Estimated by a model fitted to DFT

At the surrogate r2SCAN+rVV10 level, Im-3m Ta(110) on I4/mcm KInTe2(110) (remark: this method failed a lab check: work of separation) shows a work of separation of 2 J/m².
According to surrogate r2SCAN+rVV10, P4/nmm PaAs2(001) on Pbam Ru5Si3(100) has a work of separation of 3.1 J/m².
At the surrogate r2SCAN+rVV10 level, Pm-3m LuPd(110) on Pnma SrCaSi(001) (remark: this method failed a lab check: work of separation) shows a work of separation of 1.4 J/m².
At the surrogate r2SCAN+rVV10 level, Pm-3m MgAu(110) on I4/mmm Ca4Sb2O(001) (remark: this method failed a lab check: work of separation) shows a work of separation of 1.1 J/m².
At the surrogate r2SCAN+rVV10 level, cubic RuS$_{2}$(100) on a spinel Co$_{3}$O$_{4}$(100) substrate shows a work of separation of 2.1 J/m².
At the surrogate r2SCAN+rVV10 level, P42/nmc Zn3P2(100) on Cmcm Sr2Ta2O7(010) shows a work of separation of 0.9 J/m².
At the surrogate r2SCAN+rVV10 level, cubic NiAl(110) on a cubic YPt$_{3}$(110) substrate shows a work of separation of 4.4 J/m².
At the surrogate r2SCAN+rVV10 level, hexagonal WN(10$\bar{1}$0) on a cubic Co$_{2}$MnSi(110) substrate shows a work of separation of 2.3 J/m².
According to surrogate r2SCAN+rVV10, Pm-3m SrTl(110) on Fm-3m Au(100) has a work of separation of 2.3 J/m².
At the surrogate r2SCAN+rVV10 level, β′-TaRu(111) on a L10 NbIr(101) substrate shows a work of separation of 4.5 J/m².
At the surrogate r2SCAN+rVV10 level, δ-Ni$_{2}$Si(001) on a hexagonal Re(0001) substrate shows a work of separation of 4.7 J/m².
According to surrogate r2SCAN+rVV10, I4/mmm Gd2BiO2(101) on Fm-3m Au(111) has a work of separation of 1.2 J/m².
At the surrogate r2SCAN+rVV10 level, tetragonal MoO$_{2}$(100) on a tetragonal AgGaS$_{2}$(110) substrate (remark: this method failed a lab check: work of separation) shows a work of separation of 0.9 J/m².
At the surrogate r2SCAN+rVV10 level, tetragonal PtS(101) on a tetragonal SnO$_{2}$(100) substrate shows a work of separation of 0.8 J/m².
At the surrogate r2SCAN+rVV10 level, rhombohedral SmSI(0001) on a tetragonal InGaP$_{2}$(100) [zincblende (110)] substrate shows a work of separation of 0.2 J/m².
According to surrogate r2SCAN+rVV10, cubic NbO(100) on a cubic CsH(100) substrate (remark: this method failed a lab check: work of separation) has a work of separation of 0.8 J/m².